# Machine-learning estimates (not first-principles results)

crystal & functional & remark & result \\
\hline
a-GeSbSe (atomic ratio Ge:Sb:Se = 38:13:49) & ML-r2SCAN+D3 & a learned potential made the glass & energy of formation per atom -0.10 eV per atom \\
NbH2 on 3C-SiC(110) & ML-r2SCAN with HSE06 band edges & this method failed a lab check & Schottky barrier height for electrons 0.56 eV \\